A fitted model's guesses for real and hypothetical materials

ML-r²SCAN+rVV10 with HSE06 band edges gives BiOCl monolayer in contact with Au(111) (remark: this method failed a lab check) an n-type barrier height of 0.13 eV.
ML-DFT-r2SCAN predicts that cubic PtZn$_4$ (Im-3m) has a K$_0$ of 115 GPa.
ML-r²SCAN+rVV10 gives Pbcn CaB2O4(001) on I-4 Cu2ZnSnS4(001), fit 2 (remark: this method failed a lab check) a work of separation (WoS) of 0.60 J/m^2.
ML-r²SCAN with HSE06 band edges predicts that Nb$_6$C$_5$ deposited on AlAs(110) (remark: this method failed a lab check) has an n-type barrier height of 0.64 eV.
ML-DFT-r2SCAN gives orthorhombic Ag$_2$CdSiSe$_2$S$_2$ (Fmm2) a CBM effective mass of 0.176 m_0.
ML-r²SCAN+rVV10 gives Li4ScMgAs3 (R3m) a K$_0$ of 54 GPa.
ML-HSE06 with spin–orbit coupling gives ZnSe/In0.3125Ga0.6875As on Al0.9375Ga0.0625As(110) (remark: this method failed a lab check) a conduction band discontinuity ΔE$_c$ (positive if higher in In$_{0.3125}$Ga$_{0.6875}$As) of -0.30 eV.
ML-r²SCAN with HSE06 band edges predicts that TiAl$_2$ deposited on ZnO(0001) (remark: this method failed a lab check) has an n-type barrier height of -0.80 eV.
ML-DFT-r2SCAN predicts that orthorhombic Sr$_2$Sn(102) (Pnma) (from the bulk band edges) has a valence band maximum below the vacuum level of 2.83 eV.
ML-DFT (LDA) gives cubic Ca$_7$Tl (Fm-3m) a K$_0$ of 22.1 GPa.
ML-r²SCAN+U and HSE06 predicts that monoclinic La$_2$ZnNiO$_6$ (C2/m) has an electronic contribution to the dielectric constant of 6.50.
ML-r²SCAN with HSE06's shift predicts that a-Nb–Hf–Te–O (16.5 at.% Nb, 11.3 at.% Hf, 2.8 at.% Te and 69.4 at.% O) (remark: a learned potential made the glass; this method failed a lab check) has a predicted Tauc band gap of 4.15 eV.